* SnICl [Pca2_1]: ML-r2SCAN+rVV10 (remark: without LO-TO splitting) ω_max(Γ) 210 cm-1
* Sr3V2H2O5 [Immm]: ML-r²SCAN (remark: without LO-TO splitting) ω_max(Γ) 1506 cm-1
* Cd2SnSiP4 [I-4]: ML-r²SCAN (remark: without LO-TO splitting) ω_max(Γ) 450 cm-1
* Rb2CaCl3F [Immm]: ML-r2SCAN+rVV10 (remark: without LO-TO splitting) ω_max(Γ) 367 cm-1